Estimates, from a fitted model

Each compound, then its ML-estimated energy gap [electronvolts]
F2 is 6.13
K3Sb3H2O10 is 3.68
K3Zn(BO2)5 is 4.22
Ba2Er8Si7S28 is 3.06
GaP0.69Sb0.31 is 1.70
Te2SbS0.3Se1.7I3 is 1.23
SO is 3.51
N3.03Nb1.4O0.12Zr0.6 is 1.52
Se0.68Xe0.32 is 1.83
Ba2HoAg5S6 is 1.94
BaHf0.6Ti0.4S3 is 1.06
SmCuTeO is 2.19
Cu3PS0.52Se3.48 is 1.49
KMgI3 is 4.54
Sr6Sm2Ti4O17 (P63/mmc) is 3.63
Nd2Ge2Se7 is 1.53
MnSe1.95S0.05 is 1.54
Ti2FeS2N2 is 0.82
YbI3O12 is 3.37
RbSiPS5 is 3.33
LiLaSiO4 is 7.20
Lu2GeO5 is 5.49
Ga5Ge(SnS3)4 is 2.13
Sr4P1.85I0.15O is 1.77